compound  method  remark  unrelaxed work of separation [J/m²]
crystalline CrTa on amorphous HfSiO4  ML-r2SCAN  a learned potential made the glass  2.51
Y3Al in contact with amorphous ZrO2  ML-r2SCAN  a learned potential made the glass  4.41
IrNi in contact with amorphous HfSiO4  ML-r2SCAN  a learned potential made the glass  1.06
crystalline Ru3Ta in contact with amorphous ZrO2  ML-r2SCAN  a learned potential made the glass  2.86
Os in contact with amorphous ZrO2  ML-r2SCAN  a learned potential made the glass  2.27
RhNb in contact with amorphous Al2O3  ML-r2SCAN  a learned potential made the glass  2.35
WPt in contact with amorphous SiO2  ML-r2SCAN  a learned potential made the glass  0.77
Al3Hf in contact with amorphous HfO2, with 4.5 interfacial O atoms per nm²  ML-r2SCAN  a learned potential made the glass  3.05
Ru3Pd in contact with amorphous Al2O3, with 7 interfacial O atoms per nm²  ML-r2SCAN  a learned potential made the glass  1.58
crystalline Mo3AlC4 on amorphous Al2O3  ML-r2SCAN  a learned potential made the glass  1.52
crystalline PbC in contact with amorphous SiO2  ML-r2SCAN  a learned potential made the glass  0.37
Pt3Fe on amorphous ZrO2  ML-r2SCAN  a learned potential made the glass  1.67